crystal, theory, remark, tensile modulus [GPa]
"Ta2O5–SnO2–Sc2O3–Y2O3 glass (22.2 mol% Ta2O5, 41.3 mol% SnO2, 20.6 mol% Sc2O3, 15.9 mol% Y2O3)", ML-r²SCAN+rVV10, a learned potential made the glass, 120
Ta47Te32Ge21 glass, ML-r²SCAN+rVV10, a learned potential made the glass, 64
Nb0.81Zr0.19O1.52N0.59 glass, ML-r²SCAN+rVV10, a learned potential made the glass, 118
"HfO2–SnO2–ZrO2–Y2O3 glass (52.5 mol% HfO2, 23.2 mol% SnO2, 23.2 mol% ZrO2, 1 mol% Y2O3)", ML-r²SCAN+rVV10, a learned potential made the glass, 140
"SiO2–Y2O3–P2O5 glass (76.5 mol% SiO2, 15.4 mol% Y2O3, 8 mol% P2O5)", ML-r²SCAN+rVV10, a learned potential made the glass, 71
amorphous Al49Zn27Sr24 oxide, ML-r²SCAN+rVV10, a learned potential made the glass, 87
Te70Ge16As14 glass, ML-r²SCAN+rVV10, a learned potential made the glass, 19.6
Si0.81Ba0.19O1.27N0.36 glass, ML-r²SCAN+rVV10, a learned potential made the glass, 77